Values estimated by a neural network for real and hypothetical materials (not first-principles results)

Calculations on Rb$_{3}$As$_{2}$Br$_{6}$F$_{3}$ (P$\bar{3}$m1, No. 164) with ML-r2SCAN+rVV10 yield a DOS effective mass m*$_{DOS}$ (holes) of 1.88 m0.